# Estimates from a network trained on simulations for possibly hypothetical materials

formula	theory	remark	static dielectric constant
amorphous Zr48Y39Nb7Mg6 oxide	ML-DFT (r2SCAN)	a learned potential made the glass	21.8
a-In<sub>0.35</sub>Al<sub>0.33</sub>Zr<sub>0.2</sub>W<sub>0.12</sub>O<sub>1.78</sub>	ML-DFT (r2SCAN)	a learned potential made the glass	14.9
a-Ta<sub>0.81</sub>W<sub>0.19</sub>O<sub>2.6</sub>	ML-DFT (r2SCAN)	a learned potential made the glass	17.9
melt-quenched amorphous (ZnO)$_{0.505}$(SnO$_2$)$_{0.419}$(La$_2$O$_3$)$_{0.075}$	ML-DFT (r2SCAN)	a learned potential made the glass	16.1
a-Si-N (43 at.% N, balance Si, 2.467 g/cc)	ML-DFT (r2SCAN)	a learned potential made the glass	10.7
a-Si<sub>0.4</sub>Al<sub>0.29</sub>B<sub>0.22</sub>Zn<sub>0.09</sub>O<sub>1.66</sub>	ML-DFT (r2SCAN)	a learned potential made the glass	5.24
a-P<sub>0.44</sub>Sb<sub>0.23</sub>Ge<sub>0.19</sub>Si<sub>0.14</sub>	ML-DFT (r2SCAN)	a learned potential made the glass	20.1
amorphous Si14Te66Se20	ML-DFT (r2SCAN)	a learned potential made the glass	20.8